Compound, Symmetry, Case, Theory, Remark, Result
Y2O3, R-3m, "interstitial Y (Y_i) diffusion, ion charge: 3, path: the easiest", ML-HSE06 on a learned potential's paths, -, barrier height for migration 1.72 eV
Ba0.5Pb0.5TiO3/K0.5Na0.5SbO3 on GdScO3(001), -, -, an ML model of a dielectric-dependent hybrid + spin-orbit coupling, this method failed a lab check, CBO (second layer relative to the first layer) -1.76 eV
"amorphous Ta-B-Al-O-N (cation ratio Ta:B:Al = 77:13:10, N/(N+O) = 0.41)", -, -, ML-r2SCAN with HSE06's shift, a learned potential made the glass; this method failed a lab check, predicted Tauc gap energy E_T 3.37 eV
CsAlTe2, C2/c, (001) surface, ML-r2SCAN meta-GGA, -, VBM depth below vacuum 4.71 eV
AgCu2SbS4, Pmn21, -, "ML-r2SCAN, without spin-orbit coupling, over all directions", -, m_e* 0.128 m₀
Mg3TlSb2P, C2221, (100) surface, ML-r2SCAN+rVV10, -, VBM depth below vacuum 4.77 eV
amorphous Al89Sr7Ba4 oxynitride with 13% N, -, -, ML-r2SCAN+rVV10, a learned potential made the glass, elastic modulus 138 GPa
LaSmSb2, R-3m, -, ML-HSE06 hybrid DFT, 4f levels left out, predicted VBM–CBM gap 0.00 eV
K2BO2(OH), Pnma, "interstitial O, in the growth that favours it most", ML-r2SCAN with HSE06 band edges, further charges may be stable, energy of defect formation with the Fermi level at the gap centre 1.68 eV
GaSiPSe, R3m, -, ML-r2SCAN+rVV10, without LO-TO splitting, maximum zone-center phonon frequency (no LO-TO splitting) 496 1/cm
P4/mbm RbAlF4(100) on Pmn21 Ag3PSe4(010), -, -, ML-r2SCAN+rVV10, this method failed a lab check, work of interfacial separation 0.26 J/m^2
BL CdAsTe3, -, -, ML-r2SCAN+rVV10, this method failed a lab check, interlayer separation energy 0.313 J/m^2
C15H10F2Ni, P-1, -, ML-HSE06 hybrid DFT, -, predicted VBM–CBM gap 2.94 eV
KLaGe, Pnma, at 300 K, ML-r2SCAN meta-GGA, -, phonon thermal conductivity of the isotopically pure crystal 1.27 W/m-K
Os(0001)/CaO(001) interface, -, -, ML-r2SCAN+rVV10, this method failed a lab check, work of separation (WoS) 0.97 J/m^2
Sc6MoO12, R-3, -, ML-r2SCAN meta-GGA, -, enthalpy of formation -3.50 eV atom⁻¹
(001)-oriented RhPt5 surface, P4/mmm, -, ML-RPBE, -, E_ads(H) from RPBE -0.35 eV
ZnAs2, Pa-3, "As and Zn on each other's sites, charge: 0", ML-r2SCAN meta-GGA, -, ΔE for site exchange of a nearby atom pair 1.86 eV
Y8WC6Sb2, Cm, "neutral Sb monovacancy, Sb-rich", ML-r2SCAN meta-GGA, -, ΔE_f 2.44 eV
(10-2)-oriented Na3Tb(PO4)2 surface, P21/m, -, ML-r2SCAN meta-GGA, -, specific surface energy 0.63 J/m^2
Ta(110) on Si-ended V3Si(111) (A15 structure), -, -, ML-r2SCAN+rVV10, this method failed a lab check, work of separation (WoS) 4.53 J/m^2
amorphous AlLaTiOx (Al:La:Ti = 74:17:9), -, -, ML-r2SCAN with HSE06's shift, a learned potential made the glass; this method failed a lab check, predicted Tauc gap energy E_T 4.60 eV
LiSc27O27, P4/mmm, -, ML-r2SCAN meta-GGA, -, bulk elastic modulus 182 GPa
Cs2Pd2Cd, R-3m, (10-11) surface, ML-r2SCAN meta-GGA, -, E_vac − E_F 1.94 eV
"junction between InAlAs (In content 6.25%) and InP, pseudomorphic on GaSb(001)", -, -, ML-HSE06 + spin-orbit coupling, this method failed a lab check, VBO (first layer relative to the second layer) 0.10 eV
(114)-oriented TiPd2Sn5 surface, I4/mmm, -, ML-r2SCAN meta-GGA, -, r2SCAN-calculated adsorption energy E_ads for CO -1.28 eV
(11-1)-oriented C2H6CsNO4S2 surface, P21/c, -, ML-r2SCAN meta-GGA, -, VBM depth below vacuum 6.42 eV
Li3NbO4, P-1, "O vacancy, in the growth that favours it most", ML-r2SCAN with HSE06 band edges, further charges may be stable, energy of defect formation with the Fermi level at the gap centre -0.37 eV
"amorphous Sr-Si-Ti-O-N (cation ratio Sr:Si:Ti = 54:43:3, N/(N+O) = 0.27)", -, -, an ML model of a learned potential, -, ρ_mass 3.82 g/cm3
(110)-oriented Ti8C3N4 surface, P4332, -, ML-r2SCAN meta-GGA, -, E_vac − E_F 3.36 eV
(110)-oriented ordered MgSe0.2S0.8 surface, I4/mmm, from the bulk band edges, ML-r2SCAN meta-GGA, -, VBM depth below vacuum 5.44 eV
KCl(110) [Fm-3m]/Cs2O(10-14) [R-3m] stack, -, -, ML-r2SCAN+rVV10 with HSE06 band edges, -, VBO (film relative to the substrate) -3.65 eV